Estimated by a model fitted to DFT

With ML-predicted r²SCAN+rVV10, we obtain for cubic AlAs(100) on a rhombohedral RbLaS2(10-14) substrate a W_sep of 0.81 J m-2.